Values estimated by a neural network for materials that may not exist (not first-principles results)

When MgBe2N2(10-11) (P-3m1) on a BeO(10-10) (P6_3mc) substrate, coincidence cell 2 is calculated with ML-r2SCAN+rVV10 (remark: this method failed a lab check), the work per unit area to separate the interface into two free surfaces is 0.85 J m-2.

We ran ML-r2SCAN+rVV10 on Mo2GaC(0001) (P6_3/mmc) on a Ga2AsP(100) (P-4m2) [zincblende (110)] substrate (remark: this method failed a lab check) and found that its work per unit area to separate the interface into two free surfaces is 3.28 J m-2.